a-Ti0.6B0.4O1.8/single-layer WS2 gate stack
functional: ML-r2SCAN with hybrid band edges
remark: a learned potential made the glass; this method failed a lab check
ΔE_c (Ti0.6B0.4O1.8 minus WS2): 0.38 eV

a-Si0.8N0.2O2.1/Si gate stack
functional: ML-r2SCAN with hybrid band edges
remark: a learned potential made the glass; this method failed a lab check
ΔE_c (Si0.8N0.2O2.1 minus Si): 2.74 eV

a-B0.7Dy0.3O1.5/GaN gate stack
functional: ML-r2SCAN with hybrid band edges
remark: a learned potential made the glass; this method failed a lab check; 4f levels left out
ΔE_c (B0.7Dy0.3O1.5 minus GaN): 3.42 eV

a-Ta0.9Al0.1O2.4/single-layer WSe2 gate stack
functional: ML-r2SCAN with hybrid band edges
remark: a learned potential made the glass; this method failed a lab check
ΔE_c (Ta0.9Al0.1O2.4 minus WSe2): 0.28 eV